Approximate values: calculated results with some random noise added.

With the approximate HSE06 with spin–orbit coupling functional, the valence band step from AlAs₀.₉₃₇₅P₀.₀₆₂₅ to GaAs for the GaAs/AlAsP (6.25% P) heterojunction, pseudomorphic on GaAs(110) works out to about 0.7 eV.
For B substituting for Si adjacent to Cl substituting for C in 4H-silicon carbide, approximate HSE gives the binding energy of the complex for B_Si[-] + Cl_C[2+] -> (B_Si-Cl_C)[+] (energy released on pairing) as about 2.23 eV.
Based on approximate HSE, the dopant segregation energy (interface minus Si bulk) for gallium substituted for germanium or silicon at the interface of Ge grown on Si(110) (1.59 x 10^14 cm^-2) is estimated at -0.48 eV.
Checked the approximate HSE (0/-) thermodynamic transition level above the valence band edge for Mg substituting for Ga adjacent to Sc substituting for Ga in GaN (gallium nitride) and got 0.76 eV.
Approximate r²SCAN bulk-to-interface segregation energy ΔE_seg (Si₀.₅Ge₀.₅ bulk reference) for C in place of Ge or Si at the interface of Si0.5Ge0.5 on Si(111) (0.65×10¹⁴ per cm²) (remark: the alloy is an ordered stand-in): -0.12 eV.
Our approximate HSE estimate of the binding energy of the complex for EF at midgap (energy released on pairing) for Al substituting for Ga adjacent to Be substituting for Ga in GaN (gallium nitride) is about 0.29 eV.
Based on approximate r2SCAN+rVV10, the unrelaxed separation energy per unit area for NbS₂/1L-WSi₂N₄ is estimated at about 0.6 J/m2.
For the strongest segregation energy of Zn dissolved in Ir at 900 K, approximate r²SCAN yields -0.28 eV.
The table lists the approximate r²SCAN energy on the substitutional site in the first atomic layer of Si relative to the main interface site for Al in place of Ge or Si at the interface of Ge on Si(111) (1.95×10¹⁴ per cm²) as about 0.33 eV.
In the case of a Σ5(310) grain boundary in W with Cl in hole 1, the E_seg per defect from approximate r²SCAN is about -3.90 eV.
For reference, the approximate HSE binding energy of the complex for neutral defects (energy released on pairing) for Hf substituting for In adjacent to Sn substituting for In in monoclinic InGaZnO₄ (IGZO) (#10, ordered alloy structure) is about -0.5 eV.
The value we adopt for the approximate r2SCAN+rVV10 with HSE06 band edges barrier height ΦBn of Na(110) on BN(110) (zinc blende structure) is 1.4 eV.
Going by approximate r²SCAN, the metastable (3-/4-) thermodynamic transition level above the valence band edge for Ge substituting for La adjacent to a La vacancy in hexagonal lanthana (#164) (remark: the host may rearrange around Ge_La–v_La(-4); Ge_La–v_La(-4) may not be converged; Ge_La–v_La can rearrange into a lower defect) should be 2.44 eV.
Using approximate HSE, we find that the bulk-to-interface segregation energy ΔE_seg (Si₀.₅Ge₀.₅ bulk reference) for substitutional Tl on Ge or Si sites at the Si₀.₅Ge₀.₅/Ge(001) interface (1.55 x 10^14 cm^-2) (remark: the alloy is an ordered stand-in) is -0.21 eV.
At the approximate HSE level, the binding energy of the complex for EF at the VBM (energy released on pairing) for Be substituting for Al adjacent to O substituting for As in AlAs (aluminum arsenide) is 0.94 eV.
Approximate r2SCAN+rVV10 with HSE06 band edges predicts the conduction band step from Mo₀.₇₅W₀.₂₅S₂ to ZrSeS for 1L-ZrSeS/1L-Mo₀.₇₅W₀.₂₅S₂ to be about -0.82 eV.
